Approximate values from a learned model for materials that may not exist:

crystal, symmetry, case, functional, remark, (0/+) CTL above the VBM [eV]
NbLu₃O₇, "Cm, #8", Zr replacing Lu, ML-r2SCAN with HSE06 band edges, further charges may be stable, 3.64
RhCuO₂, "R-3m, #166", Ba replacing Cu, ML-r2SCAN with HSE06 band edges, further charges may be stable, 2.25
SnCd₂Te₃, "Cc, #9", Sb replacing Sn, ML-HSE, further charges may be stable, 0.87
CdCaO2, Pna21, interstitial Ca, ML-HSE, further charges may be stable, 2.79
potassium bifluoride, "I4/mcm, #140", interstitial Li, ML-DD-RSH-CAM, further charges may be stable, 8.97
Sc₂SrS₄, "Pnma, #62", Sm replacing Sr, ML-r2SCAN with HSE06 band edges, further charges may be stable; 4f levels left out, 2.32
Ag₂SrSiS₄, "I222, #23", Y replacing Ag, ML-HSE, further charges may be stable, 1.20
ordered Mg₀.₅Zn₀.₅S, "P3m1, #156", S antisite on the Zn site, ML-r2SCAN+rVV10 with HSE06 band edges, further charges may be stable, 0.88